| formula | symmetry | method | hole mass [m_e] |
|---|---|---|---|
| monoclinic Na₂Pb₃Br₈ | C2/m, No. 12 | ML-r2SCAN+rVV10 | 1.77 |
| orthorhombic YAgSe₂ | P2₁2₁2₁, No. 19 | ML-r2SCAN meta-GGA | 0.62 |
| C8H9OsO3 | P-1 | ML-r2SCAN+rVV10 | 15.5 |
| orthorhombic ordered W₀.₅Mo₀.₅O₃ | Pmn2₁, No. 31 | ML-r2SCAN+U | 2.49 |
| orthorhombic Ca₆Sc₃GaFe₂O₁₅ | Cmc2₁, No. 36 | ML-r2SCAN meta-GGA | 5.8 |
| C14H13RbClN5O4 | P21/m | ML-r2SCAN+rVV10 | 10.2 |
| orthorhombic RbSrTeI | Ama2, No. 40 | ML-r2SCAN+rVV10 | 1.48 |
| YSeCl | P-6m2 | ML-r2SCAN meta-GGA | 0.83 |